Formula	Space group	System	Method	Remark	Result
aluminum in tantalum at 450 K	-	-	ML-DFT (r2SCAN)	-	ΔG_seg at grain boundaries -0.60 eV
Zn12Co10PdAu3	P-3m1	-	ML-DFT (r2SCAN)	-	estimated bandgap energy 0.00 eV
hexagonal Pd6Ti4Sc(11-20) slab	P-6m2	-	ML-DFT (r2SCAN)	-	surface formation energy 1.68 J m-2
orthorhombic CoCaSb	Pnma	-	ML-hybrid DFT (HSE06)	-	estimated bandgap energy 0.00 eV
a-Bi0.51Ti0.33Zr0.16O1.75	-	-	ML-r2SCAN+rVV10	a learned potential made the glass	density 6.93 g/cm³
a-Se0.62Si0.38	-	-	ML-r2SCAN+rVV10	a learned potential made the glass	formation energy E_f -0.35 eV/atom
monoclinic Ga4SrO7(101) slab	C2/c	from the bulk band edges	ML-DFT (r2SCAN)	-	valence band maximum below the vacuum level 6.82 eV
NbIr on top of GaSb(110)	-	-	ML-DFT (r2SCAN)	-	energy per unit interface area 0.83 J m-2